Properties predicted by machine learning for real and hypothetical materials (not first-principles results)

a (130)-oriented AlO2SY surface [Cmc21] was studied in ML-DFT-r2SCAN, where its estimated gap at face equals 3.32 eV.
The (10-10) surface of Ac2O2S [P-3m1] was studied in ML-DFT-r2SCAN, where its estimated gap at face equals 2.94 eV.